Machine-learning estimates, not calculations

compound, functional, remark, work of separation [J m⁻²]
Pm-3m MgAu(100) on P63/mmc GaS(0001), surrogate r2SCAN+rVV10, this method failed a lab check: work of separation, 0.73
P-421m AgYTe2(001) on P-1 HfZrO4(001) [baddeleyite (001)], surrogate r2SCAN+rVV10, -, 1.06
tetragonal NbTe4(100) covered by fcc Al(110), surrogate r2SCAN+rVV10, -, 0.75
cubic NaF(100) covered by cubic Ir(100), surrogate r2SCAN+rVV10, this method failed a lab check: work of separation, 0.41
monoclinic SrBi2O4(100) covered by hexagonal Pt2B(0001), surrogate r2SCAN+rVV10, this method failed a lab check: work of separation, 0.67
cubic ZrRu(110) covered by orthorhombic AuSn4(001), surrogate r2SCAN+rVV10, -, 2.57
P4/mmm MnGa(001) on C2/c ZrMo2O8(001), surrogate r2SCAN+rVV10, this method failed a lab check: work of separation, 2.37
hexagonal ZrNi3(10-11) covered by bcc W(110), surrogate r2SCAN+rVV10, -, 5.18
Pb(111) on Sr2TiO4(001) (K2NiF4 structure), surrogate r2SCAN+rVV10, this method failed a lab check: a work of adhesion's change between two substrates, 0.54
tetragonal ZrH2(112) covered by tetragonal Ta2Ni(110), surrogate r2SCAN+rVV10, -, 3.37
orthorhombic CaAg(001) covered by rock-salt HoS(100), surrogate r2SCAN+rVV10, -, 1.17
rock-salt NiO(100) covered by fcc Pt(100), surrogate r2SCAN+rVV10, this method failed a lab check: work of separation, 1.58
marcasite-type CuSe2(001) covered by orthorhombic Ag3Sn(100), surrogate r2SCAN+rVV10, -, 1.15
tetragonal Ni3P(100) covered by fcc Al(100), surrogate r2SCAN+rVV10, -, 3.22
bcc Mo(100) covered by B2 HoRh(110), surrogate r2SCAN+rVV10, -, 3.63
monoclinic ZrTe3(001) covered by hexagonal LaCu2(10-10), surrogate r2SCAN+rVV10, -, 1.77
monoclinic Ni3Sn4(20-1) covered by fluorite-type PrH2(111), surrogate r2SCAN+rVV10, -, 1.81
TiO2(112) [I4_1/amd] covered by tetragonal TiAl3(001), surrogate r2SCAN+rVV10, this method failed a lab check: work of separation, 1.92
Pbcn MgNb2O6(100) on Pca21 ZrO2(210), surrogate r2SCAN+rVV10, -, 2.07
hexagonal SrPd5(10-10) covered by rock-salt InTe(100), surrogate r2SCAN+rVV10, -, 2.17
orthorhombic Rb2S3(010) covered by orthorhombic ScGe2(010), surrogate r2SCAN+rVV10, this method failed a lab check: work of separation, 2.01
P42/mcm AgTaF6(001) on Cmcm CsCuO(100), surrogate r2SCAN+rVV10, -, 1.05
bcc W(111) covered by fcc Rh(111), surrogate r2SCAN+rVV10, -, 5.51
rhombohedral Bi2Te3(0001) covered by bcc V(110), surrogate r2SCAN+rVV10, this method failed a lab check: work of separation, 2.11